Estimates for ideal, clean interfaces

| Formula | Theory | Remark | Result |
|---|---|---|---|
| TiSi2(001) (Fddd) on a PdSb2(111) substrate | estimated r2SCAN+rVV10 | - | separation work 2.8 J m⁻² |
| BaF2(110) on a Sc2Se3(001) substrate | estimated r2SCAN+rVV10 | - | separation work 1 J m⁻² |
| Pmmn CuTe(001) on R-3m RbHoSe2(10-14) | estimated r2SCAN+rVV10 | this method failed a lab check: work of separation | separation work 0.3 J m⁻² |
| P42/mnm RuO2(110) on P63/mmc Co(0001) | estimated r2SCAN+rVV10 | - | separation work 2.5 J m⁻² |
| TaNi2(001) on a SrP(10-10) substrate | estimated r2SCAN+rVV10 | this method failed a lab check: work of separation | separation work 2.4 J m⁻² |
| Cd(0001) in contact with WSi2(101) (molybdenum disilicide type) | estimated r2SCAN+rVV10 | this method has passed no lab check, and failed one on pairs that react | ideal work of separation (W_sep) 1.5 J m⁻² |
| P63/mmc NiSb(10-10) on Pm-3m PrB6(111) | estimated r2SCAN+rVV10 | - | separation work 0.9 J m⁻² |
| R3m GeTe(11-20) on P42/mnm ZnF2(101) | estimated r2SCAN+rVV10 | - | separation work 0.4 J m⁻² |
| tetragonal YSi2(001) on an Ir2P(100) substrate | estimated r2SCAN+rVV10 | - | separation work 6.9 J m⁻² |
| WC(10-10) on an Ir2P(100) substrate | estimated r2SCAN+rVV10 | - | separation work 6.4 J m⁻² |
| NdOCl(001) on a Na2PtO2(001) substrate | estimated r2SCAN+rVV10 | - | separation work 0.4 J m⁻² |
| BaBiO3(111) on a LaYO3(001) substrate | estimated r2SCAN+rVV10 | - | separation work 2.2 J m⁻² |
| Pnnm PtGe2(110) on Im-3m Fe(100) | estimated r2SCAN+rVV10 | - | separation work 3.4 J m⁻² |
| cubic CuI(111)B on a Bi2Se3(0001) substrate | estimated r2SCAN+rVV10 | - | separation work 0.2 J m⁻² |
| LiAlSi(110) on a Pb2OClF(001) substrate | estimated r2SCAN+rVV10 | - | separation work 1.2 J m⁻² |
| hexagonal C(0001) on a ScAl3(110) substrate | estimated r2SCAN+rVV10 | - | separation work 0.5 J m⁻² |
| P-3m1 CaI2(0001) on I4/mcm AgAuF4(112) | estimated r2SCAN+rVV10 | - | separation work 0.2 J m⁻² |
| Fm-3m Cu(100) on I4/mcm CuAl2(110) | estimated r2SCAN+rVV10 | - | separation work 3 J m⁻² |
| SnSe(100) (Pnma) on a BaS3(100) substrate | estimated r2SCAN+rVV10 | - | separation work 0.4 J m⁻² |
| CaSc2O4(001) on an YOF(0001) substrate | estimated r2SCAN+rVV10 | - | separation work 1 J m⁻² |
| Cu3Al(001) on an AgScO2(0001) substrate | estimated r2SCAN+rVV10 | this method failed a lab check: work of separation | separation work 2.1 J m⁻² |
| Fd-3m LaMg2(110) on P-62m Pd2Si(10-10) | estimated r2SCAN+rVV10 | - | separation work 2.9 J m⁻² |
| WTe2(001) on a Hf2Te(100) substrate | estimated r2SCAN+rVV10 | - | separation work 0.8 J m⁻² |
| Fm-3m ZrC(100) on R-3c IrF3(10-14) | estimated r2SCAN+rVV10 | this method failed a lab check: work of separation | separation work 2.7 J m⁻² |
| MnAs(10-11) on a MoSi2(101) substrate | estimated r2SCAN+rVV10 | - | separation work 2.2 J m⁻² |
| Nb4N5(100) on a LaPb3(100) substrate | estimated r2SCAN+rVV10 | - | separation work 1.8 J m⁻² |
| Y5Ge3(0001) on a Sb2Te(0001) substrate | estimated r2SCAN+rVV10 | - | separation work 2.2 J m⁻² |
| Sr2Nb5O9(001) on an Al(111) substrate | estimated r2SCAN+rVV10 | - | separation work 1.1 J m⁻² |
| Nb3Pt(111) on a MgBr2(0001) substrate | estimated r2SCAN+rVV10 | this method failed a lab check: work of separation | separation work 0.5 J m⁻² |
| BaO(100) on a CuRhO2(01-12) substrate | estimated r2SCAN+rVV10 | - | separation work 1.1 J m⁻² |
| Ti5Te4(100) on a Ni2Ge(001) substrate | estimated r2SCAN+rVV10 | - | separation work 1.6 J m⁻² |
| Ho(10-10) on a CaBr2(010) substrate | estimated r2SCAN+rVV10 | this method failed a lab check: work of separation | separation work 0.6 J m⁻² |